crystal & space group & case & theory & remark & result \\
\hline
Ni3InGa2 & P212121 & - & ML-r²SCAN & - & energy of formation -0.29 eV per atom \\
Ga(010)/ML Sb2Te3 & - & - & ML-r2SCAN+rVV10 with HSE06 band edges & this method failed a lab check & electron barrier -0.22 eV \\
AgZnInF6 & P42nm & - & ML-r²SCAN & - & electronic permittivity 2.49 \\
Ca3Ga4Bi2SbN3 & P4/nmm & interstitial gallium diffusion, ion charge: 3, path: the easiest & ML-r2SCAN+rVV10 on a learned potential's paths & - & migration barrier 0.46 eV \\
Lu3O(10-10) & P-3m1 & - & ML-r²SCAN & - & surface energy 1.18 J/m² \\
amorphous Sb26Ge22In27Se25 & - & - & ML-r2SCAN+rVV10 & a learned potential made the glass & formation energy -0.14 eV/atom \\
Ge2TaO6 & P21 & (001) surface & ML-r2SCAN+rVV10 & - & surface energy 0.61 J/m² \\
interface of GaAsSb (Sb content 87.5%) with In0.5Al0.5As0.25Sb0.75, pseudomorphic on In0.54Al0.46As(001) & - & - & ML-HSE06 + SOC & this method failed a lab check & hole barrier from the first layer into the second 0.16 eV \\
BaLaAsSe & R3m & Zr on La's site & ML-HSE & further charges may be stable & transition level above valence band (+1/0) 1.21 eV \\
Zn3P2TeO10 & P21/c & - & ML-r²SCAN & - & mean electron mass 2.74 electron masses \\
SrBi2O6(10-10) & P-31m & - & ML-r²SCAN & - & ionization potential 6.68 eV \\
Nb2O4(CO3) & P-1 & - & ML-HSE & - & electronic permittivity 4.11 \\
a-Hf21.2Sn15.3O44.4N19 & - & - & ML-r2SCAN+rVV10 & a learned potential made the glass & density 8.50 g/cm³ \\
TaN(110)/ML GaTe & - & - & ML-r2SCAN+rVV10 with HSE06 band edges & this method failed a lab check & electron barrier 0.66 eV \\
PdSbO4(010) & P2/c & - & ML-r²SCAN & - & work function 6.55 eV \\
TiTa2Te6 & C2/m & - & ML-HSE & - & estimated band gap 0.00 eV \\